Within ML-r2SCAN with HSE06 band edges, a Se-on-Si antisite (SeSi) in Li2SiSe3 (Cc, monoclinic) (remark: further charges may be stable) is found to have a transition level ε(0/−) measured from the VBM of 1.94 eV.
Within ML-r2SCAN+rVV10 with HSE06 band edges, a F substitutional on S (FS) in HgIn4P4S (R3m, rhombohedral) (remark: further charges may be stable) is found to have a transition level ε(0/−) measured from the VBM of 1.05 eV.